{"compound": "Nb3S7", "space_group": "C2", "method": "ML-r2SCAN+rVV10", "predicted VBM–CBM gap [eV]": 0.00}
{"compound": "copper cobalt fluoride (CuCoF3)", "space_group": "P21/m, No. 11", "method": "ML-r2SCAN+U", "predicted VBM–CBM gap [eV]": 1.06}
{"compound": "Ag3Mn3OF7", "space_group": "Cc, No. 9", "method": "ML-r²SCAN", "predicted VBM–CBM gap [eV]": 0.42}
{"compound": "LiSn(PdO4)(OH)", "space_group": "P21/m", "method": "ML-r²SCAN", "predicted VBM–CBM gap [eV]": 1.58}
{"compound": "rhodium indium silicide (RhIn4Si)", "space_group": "I41/amd, No. 141", "method": "ML-r²SCAN", "predicted VBM–CBM gap [eV]": 0.00}
{"compound": "Ca-Ni-Eu compound Ca4NiEu", "space_group": "C2/c, No. 15", "method": "ML-r²SCAN", "predicted VBM–CBM gap [eV]": 0.00}
{"compound": "Y5MnPd2", "space_group": "Pbam", "method": "ML-r²SCAN", "predicted VBM–CBM gap [eV]": 0.00}
{"compound": "Ba2Ta5B4AuC36", "space_group": "P4/mmm, No. 123", "method": "ML-r²SCAN", "predicted VBM–CBM gap [eV]": 0.00}